These calculated values have been blurred a little, so none is exact.

Density functional theory with approximate HSE puts the top of the highest hop in which the guest moves for migration of the Li$_{\mathrm{Zn}}$–v$_{\mathrm{Zn}}$ pair in ZnS (No. 216, zinc-blende, 3- charge state) (remark: The guest and the vacancy have formal charges of one sign, so they may repel, and be kept together only by the definition) at about 0.48 eV.
The approximate HSE value of the top of the highest hop in which the guest moves for migration of the N$_{\mathrm{C}}$–v$_{\mathrm{C}}$ pair in C (No. 227, diamond-cubic, neutral charge state, unpaired electrons: 1) is about 4.64 eV.
The approximate r²SCAN functional places the top of the highest hop in which the guest moves for migration of the Cl$_{\mathrm{O}}$–v$_{\mathrm{O}}$ pair in Y$_{2}$O$_{3}$ (No. 206, bixbyite, 1+ charge state) (remark: At the highest saddle the closed shell isn't the lowest electronic state; If the spin changes on the way, to 2 unpaired electrons, the barrier in r2SCAN could be as low as 2.29 eV) at about 2.2 eV.
The top of the highest hop in which the guest moves obtained with approximate HSE for migration of the In$_{\mathrm{Y}}$–v$_{\mathrm{Y}}$ pair in Y$_{2}$O$_{3}$ (No. 206, bixbyite, 3- charge state) is about 2.0 eV.
The approximate HSE data give the top of the highest hop in which the guest moves for migration of the Mg$_{\mathrm{Ti}}$–v$_{\mathrm{Ti}}$ pair in TiO$_{2}$ (No. 136, rutile, 6- charge state) (remark: 1 of the search's elastic bands or relaxations gave no result, which could hide a lower path; The guest and the vacancy have formal charges of one sign, so they may repel, and be kept together only by the definition) as 1.7 eV.
For migration of the Si$_{\mathrm{Al}}$–v$_{\mathrm{Al}}$ pair in Al$_{2}$O$_{3}$ (No. 167, corundum, 2- charge state), we find the approximate HSE top of the highest hop in which the guest moves to be 2.66 eV.
For migration of the B$_{\mathrm{Ge}}$–v$_{\mathrm{Ge}}$ pair in Ge (1- charge state) (remark: At the lowest form or the saddle a carrier is only weakly bound, and spreads over much of the supercell), the top of the highest hop in which the guest moves expected from approximate HSE is 2.3 eV.
As for migration of the Sc$_{\mathrm{Zn}}$–v$_{\mathrm{Zn}}$ pair in ZnSe (1- charge state), the top of the highest hop in which the guest moves with approximate r²SCAN comes out at about 1.16 eV.
For Mn migration by the vacancy mechanism in Au (Fm-3m, fcc, on Au's site, paired with a vacancy of Au), we find the approximate r²SCAN top of the highest hop in which the guest moves to be 1.33 eV.
Checked the approximate r²SCAN top of the highest hop in which the guest moves for Ge migration by the vacancy mechanism in NiSi2 (Fm-3m, fluorite-type, on Si's site, paired with a vacancy of Si) and got about 1.7 eV.
Q: What is the approximate HSE top of the highest hop in which the guest moves for Se migration by the vacancy mechanism in GaAs (F-43m, zinc-blende, on As's site, paired with a vacancy of As, charge -2)? A: about 2.92 eV.
The short answer is that the approximate r²SCAN top of the highest hop in which the guest moves for Cl migration by the vacancy mechanism in MgO (Fm-3m, rock-salt, on O's site, paired with a vacancy of O, charge +1) (remark: At the highest saddle the closed shell isn't the lowest electronic state) is 4.56 eV.
Within approximate HSE, the top of the highest hop in which the guest moves for migration of the F$_{\mathrm{O}}$–v$_{\mathrm{O}}$ pair in Al$_{2}$O$_{3}$ (No. 167, corundum, 3+ charge state) (remark: The guest and the vacancy have formal charges of one sign, so they may repel, and be kept together only by the definition) comes to about 1.8 eV.
The approximate r²SCAN prediction for the top of the highest hop in which the guest moves of Ga migration by the vacancy mechanism in ZnTe (F-43m, zinc-blende, on Zn's site, paired with a vacancy of Zn, charge -1) is 1.84 eV.
